# A fitted model's guesses

When K₃ErSi₃O₈(OH)₂ (Pnma, No. 62) is calculated with ML-r2SCAN, the formation energy is -2.7 eV/atom. We ran ML-r2SCAN and r2SCAN+rVV10 on the rubidium arsenide RbAs (P2₁2₁2₁, No. 19) and found that its electronic permittivity is 6.3. We ran ML-r2SCAN on a neutral vacant Ta site in scandium tantalum carbide Sc₂Ta₂C₃ (C2/m, No. 12) (Ta-rich regime) and found that its formation energy is 5.4 eV. We ran ML-r2SCAN on RbNaU₃PbO₁₂ (P1, No. 1) and found that its formation energy is -2.7 eV/atom. When the cesium magnesium oxide Cs₄MgO₃ (P-1, No. 2) is calculated with ML-r2SCAN+U+rVV10 and HSE06, the electronic permittivity is 3.3. When P63/mmc K3Sb(10-10) on Pnnm CaBr2(010), fit 2 is calculated with ML-r2SCAN+rVV10 with HSE06 band edges, the valence offset (film less substrate) is 4.7 eV. We ran ML-r2SCAN+rVV10 on Te2SO7 (Pmn21) (remark: without LO-TO splitting) and found that its highest zone-center phonon is 1179 cm-1. When Si incorporated on the As sublattice in NdSc₃Al₂As₂O₁₂ (P2₁, No. 4) (at the allowed chemical potentials that minimize its formation energy) is calculated with ML-r2SCAN with HSE06 band edges (remark: further charges may be stable), the formation energy with Fermi level in mid gap is 2.3 eV.